Predictions of a model fitted to DFT for known or invented materials (not simulated directly).

Calculations on CGaN3Zn (#174) with ML-r²SCAN yield an electron effective mass of 0.44 m₀. Calculations on CaGe3MgMn2O10 (#15) with ML-r2SCAN+U yield an electron effective mass of 0.38 m₀.